# Values estimated by a neural network

With ML-r2SCAN meta-GGA, we obtain for PdRhZr4 (space group Cmmm, #65) a bare plasma frequency ω_pl of 4.21 eV.

With ML-r2SCAN meta-GGA, we obtain for one magnesium and one tantalum atom with their lattice sites swapped in Ta2Mg4O9 (space group P-3c1, #165) (charge: 0) a formation energy of a close antisite pair of 2.10 eV.

Calculations on the interface of β-Al1.25In0.25Ga0.5O3 with β-Al0.75In0.5Ga0.75O3, strained to β-Al0.25Ga1.75O3 (010) with an ML model of a dielectric-dependent hybrid+SOC (remark: this method failed a lab check) yield a conduction-band edge of the second layer above that of the first layer of -0.83 eV.

With ML-r2SCAN meta-GGA, we obtain for a crystalline Ta3WC4 gate on amorphous alumina (remark: a learned potential made the glass) an unrelaxed interfacial separation energy per unit area of 1.33 J m-2.

With ML-r2SCAN meta-GGA, we obtain for the (11-20) surface of SrCN2 (space group R3c) an ionization potential of 4.20 eV.

Calculations on the V_Ni^{0} defect in Al3Ni4Hf (space group R-3m, #166) (Ni-rich) with ML-r2SCAN meta-GGA yield a formation energy of 0.79 eV.

Calculations on Fe2LaCaN2 (space group P-4m2, #115) with ML-r2SCAN meta-GGA yield a bare plasma frequency ω_pl of 2.13 eV.

Calculations on the interface of Sr0.5Pb0.5SnO3 with La0.5Y0.5ScO3, strained to PbZr0.75Ti0.25O3 (001) with an ML model of a dielectric-dependent hybrid+SOC (remark: this method failed a lab check) yield a valence-band edge of the first layer above that of the second layer of 0.40 eV.